Learned estimates of DFT results for known or invented materials.

| crystal | symmetry | theory | remark | result |
|---|---|---|---|---|
| Ba0.5Sr0.5Hf0.5Ti0.5O3/KNb0.25Ta0.75O3 heterostructure, strained to Y0.5Bi0.5ScO3 (001) | - | an ML model of a dielectric-dependent hybrid+SOC | this method failed a lab check | ΔEc (second layer relative to the first layer) -0.93 eV |
| tetragonal Ni3P(101)/hexagonal ZnO(11-20) | - | ML-r2SCAN+rVV10 | this method failed a lab check | separation work 1.69 J m⁻² |
| BiSc(LuO3)2 | P42/nmc | ML-r²SCAN | - | effective mass of a hole (m*h) 1.48 m_e |
| Al2Ge2S7 | Pmn21 | ML-r²SCAN | - | G 15.8 GPa |